Estimated by a model fitted to DFT

compound; method; remark; result
Pm-3m HoTl (100)/R-3m B6O (01-12) interface; ML-predicted r²SCAN+rVV10; this method failed a lab check: work of separation; interface separation energy 3.8 J m-2
P42/mnm MgSb2O6 (001)/P-4m2 InGaSb2 (100) [zincblende (110)] interface; ML-predicted r²SCAN+rVV10; -; interface separation energy 1.4 J m-2
P63/mmc TaS2 (0001)/Fm-3m Rb2O (111) interface; ML-predicted r²SCAN+rVV10; this method failed a lab check: work of separation; interface separation energy 0.7 J m-2
Fd-3m LaNi2 (110)/P42/mmc PtS (101) interface; ML-predicted r²SCAN+rVV10; this method failed a lab check: work of separation; interface separation energy 2.9 J m-2
Pm-3m NdCd (110)/Fdd2 Au2O3 (010) interface; ML-predicted r²SCAN+rVV10; this method failed a lab check: work of separation; interface separation energy 4.9 J m-2
Fm-3m Au (100)/I4/mcm W2B (211) interface; ML-predicted r²SCAN+rVV10; -; interface separation energy 3.3 J m-2
Pb(111) on TiSi-ended Ti5Si3(0001) (Mn5Si3 structure); ML-predicted r²SCAN+rVV10; this method has passed no lab check, and failed one on pairs that react; work of interfacial separation per unit area 1.4 J m-2
I4/mmm TaNi2(112) on Pm-3n W(100); ML-predicted r²SCAN+rVV10; -; interface separation energy 5.5 J m-2
Pnma LaAsTe (101)/I4/mmm Ba2ZrO4 (001) interface; ML-predicted r²SCAN+rVV10; -; interface separation energy 0.8 J m-2
Fm-3m LuS (100)/I4/mcm Ba3TiS5 (001) interface; ML-predicted r²SCAN+rVV10; this method failed a lab check: work of separation; interface separation energy 0.7 J m-2
P4/mcc NbTe4 (110)/Pm-3m SrTiO3 (110) interface; ML-predicted r²SCAN+rVV10; this method failed a lab check: work of separation; interface separation energy 0.3 J m-2
Fm-3m Li2S(110) on R-3m KYS2(10-14); ML-predicted r²SCAN+rVV10; -; interface separation energy 0.7 J m-2